Estimated by a model fitted to DFT

Task: estimate the ML-estimated r2SCAN+rVV10 result for La(111)/CaMoO<sub>4</sub>(112) (remark: this method failed a lab check: a work of adhesion's change between two substrates).
Answer: reversible work per unit area to separate the interface into two free surfaces 1.68 J m⁻²

Task: estimate the ML-estimated r2SCAN+rVV10 result for P4<sub>2</sub>/mnm Bi<sub>2</sub>MgO<sub>6</sub>(100) on P-31m Li<sub>2</sub>ZrF<sub>6</sub>(10-10).
Answer: work per unit area to separate the interface into two free surfaces 0.58 J m⁻²

Q: What does ML-estimated r2SCAN+rVV10 give for Pm-3n Mo<sub>3</sub>Si(110) on Pm-3m BaZrO<sub>3</sub>(110) (remark: this method failed a lab check: work of separation)?
A: The work per unit area to separate the interface into two free surfaces is 1.94 J m⁻².

Task: estimate the ML-estimated r2SCAN+rVV10 result for P4/nmm CuMnAs(001) on Fd-3m C(100) (remark: this method failed a lab check: work of separation).
Answer: work per unit area to separate the interface into two free surfaces 4.55 J m⁻²

Q: What does ML-estimated r2SCAN+rVV10 give for Fd-3m LaNi<sub>2</sub>(111) on Fd-3m C(111) (remark: this method failed a lab check: work of separation)?
A: The work per unit area to separate the interface into two free surfaces is 4.08 J m⁻².

Task: estimate the ML-estimated r2SCAN+rVV10 result for R32 Ni<sub>3</sub>S<sub>2</sub>(10-11) on P6<sub>2</sub>22 TaGe<sub>2</sub>(10-11).
Answer: work per unit area to separate the interface into two free surfaces 1.74 J m⁻²

Q: What does ML-estimated r2SCAN+rVV10 give for Cmcm ScSi(010) on P63mc CdS(11-20) (remark: this method failed a lab check: work of separation)?
A: The work per unit area to separate the interface into two free surfaces is 1.14 J m⁻².

Q: What does ML-estimated r2SCAN+rVV10 give for Cmcm NiB(110) on R-3 CaSnO<sub>3</sub>(10-14) (remark: this method failed a lab check: work of separation)?
A: The work per unit area to separate the interface into two free surfaces is 1.38 J m⁻².

Q: What does ML-estimated r2SCAN+rVV10 give for P6/mmm LaCu<sub>2</sub>(0001) on Pm-3m TiIr<sub>3</sub>(111)?
A: The work per unit area to separate the interface into two free surfaces is 3.62 J m⁻².

Q: What does ML-estimated r2SCAN+rVV10 give for I4/mmm ZrH<sub>2</sub>(101) on I4/mcm V<sub>5</sub>Si<sub>3</sub>(101)?
A: The work per unit area to separate the interface into two free surfaces is 2.84 J m⁻².

Task: estimate the ML-estimated r2SCAN+rVV10 result for P6/mmm HfB<sub>2</sub>(10-11) on F-43m TiPtSn(110) (remark: this method failed a lab check: work of separation).
Answer: work per unit area to separate the interface into two free surfaces 3.24 J m⁻²

Task: estimate the ML-estimated r2SCAN+rVV10 result for R-3 ZnSnF<sub>6</sub>(01-12) on Pnnm FeP<sub>2</sub>(001).
Answer: work per unit area to separate the interface into two free surfaces 1.17 J m⁻²

Task: estimate the ML-estimated r2SCAN+rVV10 result for P2<sub>1</sub>/m V<sub>2</sub>O<sub>5</sub>(001) on Fm-3m Li<sub>2</sub>S(111).
Answer: work per unit area to separate the interface into two free surfaces 0.54 J m⁻²

Task: estimate the ML-estimated r2SCAN+rVV10 result for R-3c Ga<sub>2</sub>O<sub>3</sub>(10-11) on Fm-3m LaN(100).
Answer: work per unit area to separate the interface into two free surfaces 1.75 J m⁻²

Q: What does ML-estimated r2SCAN+rVV10 give for Fm-3m VH<sub>2</sub>(110) on P4/mmm FePt(101)?
A: The work per unit area to separate the interface into two free surfaces is 3.16 J m⁻².

Q: What does ML-estimated r2SCAN+rVV10 give for P4/mmm TaRu(110) on I4/mmm La<sub>2</sub>O<sub>2</sub>Te(101) (remark: this method failed a lab check: work of separation)?
A: The work per unit area to separate the interface into two free surfaces is 1.56 J m⁻².

Task: estimate the ML-estimated r2SCAN+rVV10 result for Fm-3m Au(110) on R-3m GaGeTe(0001) (remark: this method failed a lab check: work of separation).
Answer: work per unit area to separate the interface into two free surfaces 0.73 J m⁻²

Q: What does ML-estimated r2SCAN+rVV10 give for R-3m RbDyO<sub>2</sub>(10-14) on R-3m Bi<sub>2</sub>Te<sub>2</sub>Se(0001)?
A: The work per unit area to separate the interface into two free surfaces is 0.37 J m⁻².

Q: What does ML-estimated r2SCAN+rVV10 give for Cmcm LaRh(001) on Fm-3m Rh<sub>2</sub>P(111)?
A: The work per unit area to separate the interface into two free surfaces is 2.68 J m⁻².

Task: estimate the ML-estimated r2SCAN+rVV10 result for C2/c Cu<sub>6</sub>Sn<sub>5</sub>(100) on R-3m SrZrN<sub>2</sub>(10-14) (remark: this method failed a lab check: work of separation).
Answer: work per unit area to separate the interface into two free surfaces 1.26 J m⁻²

Task: estimate the ML-estimated r2SCAN+rVV10 result for Cmcm TaB(010) on Im-3 IrSb<sub>3</sub>(110) (remark: this method failed a lab check: work of separation).
Answer: work per unit area to separate the interface into two free surfaces 3.83 J m⁻²

Q: What does ML-estimated r2SCAN+rVV10 give for P63/mmc Ru(0001) on F-43m ZnSe(110) (remark: this method failed a lab check: work of separation)?
A: The work per unit area to separate the interface into two free surfaces is 1.75 J m⁻².

Task: estimate the ML-estimated r2SCAN+rVV10 result for P6<sub>3</sub>/mmc Be(0001) on C2/m NbSb<sub>2</sub>(20-1).
Answer: work per unit area to separate the interface into two free surfaces 1.45 J m⁻²

Q: What does ML-estimated r2SCAN+rVV10 give for Cmcm ZrSi(111) on I4/mmm Ca<sub>4</sub>As<sub>2</sub>O(101) (remark: this method failed a lab check: work of separation)?
A: The work per unit area to separate the interface into two free surfaces is 1.23 J m⁻².

Task: estimate the ML-estimated r2SCAN+rVV10 result for Fd-3m NdMg<sub>2</sub>(100) on Pm-3m TiTc(100).
Answer: work per unit area to separate the interface into two free surfaces 3.59 J m⁻²

Q: What does ML-estimated r2SCAN+rVV10 give for I4/mmm Pt<sub>2</sub>Si(100) on P4/nmm ThOS(001) (remark: this method failed a lab check: work of separation)?
A: The work per unit area to separate the interface into two free surfaces is 1.1 J m⁻².

Q: What does ML-estimated r2SCAN+rVV10 give for Cmcm Fe<sub>3</sub>Al<sub>2</sub>Si<sub>4</sub>(021) on Fm-3m Au(110)?
A: The work per unit area to separate the interface into two free surfaces is 2.84 J m⁻².

Q: What does ML-estimated r2SCAN+rVV10 give for Pmn2<sub>1</sub> Cu<sub>3</sub>PSe<sub>4</sub>(010) on Fd-3m C(110)?
A: The work per unit area to separate the interface into two free surfaces is 1.9 J m⁻².

Task: estimate the ML-estimated r2SCAN+rVV10 result for Cr(110)/Li<sub>2</sub>O(110) (remark: this method failed a lab check: a work of adhesion's change between two substrates).
Answer: reversible work per unit area to separate the interface into two free surfaces 1.71 J m⁻²

Task: estimate the ML-estimated r2SCAN+rVV10 result for Pm-3m PrB<sub>6</sub>(111) on Pm-3m MgPd(111).
Answer: work per unit area to separate the interface into two free surfaces 2.04 J m⁻²

Task: estimate the ML-estimated r2SCAN+rVV10 result for Hf(0001)/TiO2-ended SrTiO<sub>3</sub>(001) (remark: this method failed a lab check: a work of adhesion's change between two substrates).
Answer: reversible work per unit area to separate the interface into two free surfaces 2.84 J m⁻²

Q: What does ML-estimated r2SCAN+rVV10 give for I4/mmm In(001) on I4/mcm W5Si3(101)?
A: The work per unit area to separate the interface into two free surfaces is 2.26 J m⁻².